Properties predicted by machine learning for known or invented materials (not calculations):

When S50Si26As24 glass is calculated with ML-r²SCAN+D3 (remark: a learned potential made the glass), the formation energy is -0.38 eV/atom. When amorphous As63Ge21Ti16 oxide is calculated with ML-r2SCAN (remark: a learned potential made the glass), the formation energy is -2.10 eV/atom. When As25Te75 glass is calculated with ML-r²SCAN+D3 (remark: a learned potential made the glass), the formation energy is 0.12 eV/atom. We ran ML-r2SCAN on Si0.56Al0.31La0.13O1.02N0.5 glass (remark: a learned potential made the glass) and found that its formation energy is -2.42 eV/atom. When amorphous Mg48Si44Al8 oxide is calculated with ML-r2SCAN (remark: a learned potential made the glass), the formation energy is -2.95 eV/atom. We ran ML-r²SCAN+D3 on Ge40Te30Sb17As13 glass (remark: a learned potential made the glass) and found that its formation energy is 0.07 eV/atom. When Si0.84Ta0.09Ti0.07O1.49N0.37 glass is calculated with ML-r2SCAN (remark: a learned potential made the glass), the formation energy is -2.48 eV/atom. We ran ML-r2SCAN on amorphous Si60Ti30Sr10 oxynitride with 16% N (remark: a learned potential made the glass) and found that its formation energy is -2.68 eV/atom. We ran ML-r2SCAN on amorphous Si₀.₅₆Y₀.₄₄O₁.₁₀₄N₀.₄₅₁ (remark: a learned potential made the glass) and found that its formation energy is -2.74 eV/atom. We ran ML-r2SCAN on Si0.48Ta0.32La0.2O1.6N0.31 glass (remark: a learned potential made the glass) and found that its formation energy is -2.77 eV/atom. When SiO2-La2O3-Y2O3 glass (molar ratio 64.9:23:12.2) is calculated with ML-r2SCAN (remark: a learned potential made the glass), the formation energy is -3.40 eV/atom. We ran ML-r2SCAN on Si0.92Y0.08O1.82N0.1 glass (remark: a learned potential made the glass) and found that its formation energy is -2.85 eV/atom. We ran ML-r²SCAN+D3 on Se73Te27 glass (remark: a learned potential made the glass) and found that its formation energy is 0.08 eV/atom. We ran ML-r2SCAN on MgO-Al2O3-SiO2 glass (molar ratio 63.7:27.4:8.9) (remark: a learned potential made the glass) and found that its formation energy is -2.97 eV/atom. When Ge54Se36Sb10 glass is calculated with ML-r²SCAN+D3 (remark: a learned potential made the glass), the formation energy is -0.05 eV/atom. We ran ML-r2SCAN on Si0.63La0.37O1.13N0.46 glass (remark: a learned potential made the glass) and found that its formation energy is -2.66 eV/atom.